Machine-learning estimates, not calculations

## monoclinic HfO<sub>2</sub> (P2<sub>1</sub>/c), complex formed by interstitial hafnium and a copper substitutional on hafnium
surrogate HSE06 results
pairing energy ((Cu<sub>Hf</sub>–Hf<sub>i</sub>)<sup>0</sup> formed from Cu<sub>Hf</sub><sup>3-</sup> + Hf<sub>i</sub><sup>3+</sup>, positive = bound): 3.98 eV

## C-type Y<sub>2</sub>O<sub>3</sub>, complex formed by a gallium substitutional on oxygen and a carbon substitutional on oxygen
ML-predicted HSE06 results
remark: shallow levels aren't counted
(-/2-) CTL above the VBM: 4.67 eV

## diamond-cubic Ge (Fd-3m), C on Ge's site next to interstitial K
estimated HSE06 results
pairing energy (neutral defects, positive = bound): -0.05 eV

## GaSb, complex formed by an interstitial oxygen atom and a silicon substitutional on antimony
estimated HSE06 results
pairing energy (neutral defects, positive = bound): 0.48 eV